Estimates, from a fitted model

ML-estimated formation enthalpy [eV atom⁻¹]
BiK (Fd3̄m): -0.44
ErFO: -4.23
Tb₃Sb₅O₁₂: -2.43
SiTe₃: -0.11
CuDySO: -2.29
N₁.₈Sn₀.₂O₃ (Ia3̄): -0.28
Ni₃Ca₄H₁₄ (P6̄2m): -0.46
CuAuCl5 (P-1): -0.48
AuCsBr₄ (P2₁/c): -0.88
DyCa₃I₆Cl₃: -2.07
Bi₄In₆Te₂Se₁₃: -0.45
DyNaSe₃: -1.47
Rb2NaNdCl6 (Fm-3m): -2.43
ScSeBr: -1.94
Bi0.78Sb0.22: -0.01
Mn₂HS₄: -0.63
C₆Br₆: 0.10
Mn₂Te: -0.23
SnV₂S₇: -0.71
CaSeH₆O₇: -1.38
CoK₂SeO₄: -1.55
Sb₃Pd: -0.28
In₃Gd₅: -0.55
Ge₆O₂F₄: -1.50
V2Fe3Cu3S11: -0.66
In₂La: -0.58
Cu₂AsHS₅: -0.19
NbTi2 (Fd-3m): -0.03
Hg₂Pr₃F₅O₃: -3.27
V₄K₂O₁₁: -2.40
MgRb₄Br₆: -2.01
Sn₂RbP₂F₁₅: -2.67